CuZn (110)–MnP-structured platinum silicide (011) interface by ML-r2SCAN+rVV10 (remark: this method failed a lab check) -> W<sub>sep</sub> 2.43 J m-2
copper (111)–rock salt-structured strontium oxide (001) interface by ML-r2SCAN+rVV10 (remark: this method failed a lab check) -> W<sub>sep</sub> 0.86 J m-2
CuAu (101)–rutile-structured magnesium fluoride (101) interface by ML-r2SCAN+rVV10 (remark: this method failed a lab check) -> W<sub>sep</sub> 0.48 J m-2
niobium (110)–FeB-structured titanium monosilicide (210) interface by ML-r2SCAN+rVV10 (remark: this method failed a lab check) -> W<sub>sep</sub> 3.80 J m-2